At the ML-r2SCAN+rVV10 level, Bi and Co on each other's sites in Y5Co2Bi [I4/mcm] (charge: 0) shows a formation energy of a close antisite pair of 1.32 eV.
According to ML-r2SCAN+U, the (011) surface of MnVSbO6 [P21/c] (from the bulk band edges) has an IP of 6.24 eV.
At the ML-RPBE level, the tetragonal Nb₂MnSi(201) surface [P4₂/mmc, no. 131] shows an OH adsorption energy (RPBE) of -1.52 eV.
According to an ML model of the study of a defect (r2SCAN, against HSE06's band edges), interstitial H in tetragonal ordered AlAs₀.₅P₀.₅ [P4̄m2, no. 115] (remark: further charges may be stable) has an energy of formation of the defect with the Fermi energy at the gap centre, in the growth limit that favours it of 1.87 eV.
At the ML-r2SCAN+rVV10 with HSE06 band edges level, PbTi₃O₇(100) (P2₁/m) deposited on Bi₂OS₂(001) (P4/nmm), fit 2 shows a hole barrier from the film into the substrate of -0.71 eV.
At the ML-DFT-r2SCAN level, orthorhombic ScCo₂BC [Cmcm, no. 63] shows a free-carrier plasma frequency of 3.40 eV.
At the ML-r2SCAN+D3 level, a-Si₀.₂₂As₀.₀₅S₀.₇₃ (remark: a learned potential made the glass) shows an estimated electronic gap not counting tail states of 2.78 eV.
According to ML-r2SCAN+rVV10 with HSE06 band edges, the WB₂(101̄2) (P6₃/mmc)/LiBr(100) (Fm3̄m) interface (remark: this method failed a lab check) has an n-SBH of 3.44 eV.
At the ML-HSEsol level, Mn3AlAsTe3 [Pmn21] shows a total (electronic + ionic) dielectric constant of 8.9.
According to ML-DD-RSH-CAM, Mg on Cu's site in Cu2HgGeS4 [Pmn21] (remark: further charges may be stable) has a (+1/0) thermodynamic transition level above the valence band edge of 1.64 eV.
According to ML-DFT-r2SCAN, Co2NiSi3 [P-3m1] has a formation enthalpy of -0.38 eV per atom.
According to ML-DFT-r2SCAN, hexagonal YMg₃Hg₂ [P6/mmm, no. 191] has a free-carrier plasma frequency of 4.50 eV.